{"formula": "RaSrCaCuGe2", "sg": "I4mm", "xc": "ML-r2SCAN", "bulk modulus B_0 [GPa]": 36}